ML-HSE predicts that interstitial S in Sr2GaAlS5 (Cmc21) (remark: further charges may be stable) has an ε(1+/0) − E_v of 0.75 eV.
ML-HSE predicts that an arsenic dopant on a sulfur site in AlPS4 (P-42c) (remark: further charges may be stable) has an ε(1+/0) − E_v of 0.93 eV.
ML-HSE gives a nickel dopant on a magnesium site in Li4Ca2MgSi2N6 (C2/m) (remark: further charges may be stable) an ε(1+/0) − E_v of 0.54 eV.
ML-DD-RSH-CAM predicts that the fluorine vacancy in KLi2Mg2AsF12 (R-3) (remark: further charges may be stable) has an ε(1+/0) − E_v of 8.25 eV.